Regarding TlTaOsO₆, its ML-estimated dielectric constant is 48.9.
Regarding Co₀.₈₅Mg₀.₁₅Ta₂O₅.₈₅N₀.₁, its ML-estimated fundamental gap is 3.1 electronvolts.
Regarding Ge₅H₅BInNBr₆, its ML-estimated atomic volume Ω is 22.7 Å³.
Regarding Li₃LaV₄O₁₃, its ML-estimated atomic volume Ω is 13.14 Å³.
Regarding RbMg2BCl2O3, its ML-estimated fundamental gap is 6.7 electronvolts.
Regarding RbCrAg₄Te₄, its ML-estimated fundamental gap is 0.48 electronvolts.
Regarding EuHgSiTe₀.₀₂Se₃.₉₈, its ML-estimated fundamental gap is 2.1 electronvolts.
Regarding RbZnP [#129], its ML-estimated lattice parameter c is 9.5 Å.